Estimates, from a fitted model

# ML-estimated Debye temperature [K]; ML-estimated coefficient of thermal conductivity [W/(m K)]; ML-estimated volume per atom [Å³ per atom]; ML-estimated enthalpy of formation [eV atom⁻¹]
Hf₀.₉₀₂Zr₀.₀₅₇Ce₀.₀₅₇Fe₀.₉₈₄ = 320 7.6 16.24 -0.29
Ta₁.₆₇Ti₆.₃₃O₀.₀₂ = 230 12 17.54 -0.02
Fe₆NO = 350 9 10.89 -0.31
Ce0.91Fe3.92Co0.08Sb11.97 = 300 1.9 22.2 -0.23
Sb1.58PSe0.351S0.039 = 210 1.6 25.6 -0.04
V4Ge = 490 16 13.62 -0.31
Fe₈Y₃B₆ = 500 15 11.80 -0.39
Al₄SbFeSiCu = 380 13 16.38 -0.21
IrSn₆Ca = 210 7.7 24.7 -0.41
Ti₃Ga₀.₄₈Al₀.₅₂ = 460 7.3 16.68 -0.30
NdZnRh4 = 290 16 16.61 -0.46
PtSn₃Sr = 200 23 25.6 -0.66
CaCo3Ir4O12 = 410 5.1 10.43 -1.28
Ta₃C₂ = 470 48 12.57 -0.72
Ge₄C = 440 21 17.78 0.16
Ru₄Cu₃SrO₁₂ = 500 6.0 10.39 -1.29
CaLiSb = 300 3.0 24.5 -1.03
Y3F (space group Pnma) = 280 3.7 24.9 -1.44
CrSc₃Ge₄ = 410 4.8 17.63 -0.72
ZnV₄Au₃ = 290 16 15.01 -0.11
Pb₆Ta₆Dy = 230 6.1 22.0 -0.04
Fe₃Na₂CsP₄SO₁₄ = 420 2.2 13.98 -2.28
HgK₂H₂Br₄O = 130 0.46 24.8 -1.20
NiAlO2 = 670 90 9.39 -2.33
NiCs₂As₂ = 140 1.0 32.1 -0.53
CaCd₂BO₆ = 350 3.2 12.49 -1.96
Sm4PtIr = 180 1.8 25.9 -0.75
tetragonal NiSrGe₃ (space group I4mm, no. 107) = 320 29 19.13 -0.47
Y3Sb6Rh20 = 280 10 16.40 -0.56
LaTiNb = 190 6.9 23.8 0.01
CuGe2Pd3 = 260 27 14.39 -0.43
LiSbBi₂Se₅ = 180 0.63 26.3 -0.47